# Learned estimates of DFT results for real and hypothetical materials (not first-principles results)

ML-r²SCAN+rVV10 run on non-crystalline Hf₀.₉Al₀.₁O₁.₀₈N₀.₅₈ (remark: a learned potential made the glass) finished: density = 9.48 g/cm³
ML-r²SCAN+rVV10 run on C5H4 [P21/m] finished: ΔE_f = 0.01 eV atom⁻¹
ML-r²SCAN+rVV10 with HSE06 band edges run on P63mc AlN(11-20) on Pnma BaI2(100) finished: valence band step from BaI₂ to AlN = -0.06 eV
ML-r²SCAN and r²SCAN+rVV10 run on SnGe4Te6SeS3 [P-1] finished: static dielectric constant = 12.4
ML-r²SCAN+rVV10 run on trigonal CaBa₂S₃ [P3̄m1] finished: hole mass = 1.01 m0
ML-HSE06+D3 run on monoclinic CoSi₂Rh₃Se₁₀ [C2/m], V_Se⁰, Se-rich finished: E_f = 2.07 eV
ML-DFT (PBEsol) run on HoMgCu [Pm-3n], (100) surface finished: E_vac − E_F = 3.32 eV
ML-r2SCAN meta-GGA run on rhombohedral Mn₆Ti₆Zr₂Te₃ [R3m] finished: bare plasma frequency ω_pl = 1.87 eV
ML-DD-RSH-CAM with spin-orbit coupling run on tetragonal GaCaBSe₄ [I4̄] finished: predicted band gap = 3.81 eV
ML-r2SCAN meta-GGA run on monoclinic Zn₃O₂Te [Pm] finished: electronic part of the relative permittivity at the r²SCAN level = 6.48
ML-r2SCAN meta-GGA run on rhombohedral Zn₃AgY₄ [R3̄m] finished: predicted band gap = 0.00 eV
ML-HSE06+SOC run on MgS₀.₁₈₇₅Se₀.₈₁₂₅/InAs₀.₆₂₅P₀.₃₇₅ interface, (001) orientation, at the in-plane lattice constant of InP (remark: this method failed a lab check) finished: valence band step from InAs₀.₆₂₅P₀.₃₇₅ to MgS₀.₁₈₇₅Se₀.₈₁₂₅ = -1.78 eV